Approximate values from a learned model for known or invented materials (not calculations)

[ML-r2SCAN+rVV10] Ba2Pd4SnBi3 (Amm2): width of the hyperbolic frequency range = 0.000 eV
[ML-r²SCAN] Ca5Y5In2Pd4Rh4 (P4/mmm): width of the hyperbolic frequency range = 0.000 eV
[ML-r²SCAN] TiV2Mo3C4 (Amm2): width of the hyperbolic frequency range = 0.000 eV
[ML-r²SCAN] ZrAlInGe4Rh7 (R3m): width of the hyperbolic frequency range = 0.000 eV
[ML-r²SCAN] Nb2ZnSn (Cm): width of the hyperbolic frequency range = 0.000 eV
[ML-r²SCAN] La3ScSe4 (I-4m2): width of the hyperbolic frequency range = 0.000 eV
[ML-r²SCAN] NbNi (P4/mmm): width of the hyperbolic frequency range = 0.000 eV
[ML-r²SCAN] LaMg9Rh2 (I4_1/amd): width of the hyperbolic frequency range = 0.000 eV
[ML-r2SCAN+rVV10] Y4CuTe2Sn (P2/m): width of the hyperbolic frequency range = 0.000 eV
[ML-r²SCAN] Tm2Pd3ZnGe4 (P-4m2): width of the hyperbolic frequency range = 0.000 eV
[ML-r²SCAN] Ti2Mn4InGa3Sb5 (P4/mmm): width of the hyperbolic frequency range = 0.000 eV
[ML-r²SCAN] SrKSn3 (Cmce): width of the hyperbolic frequency range = 0.001 eV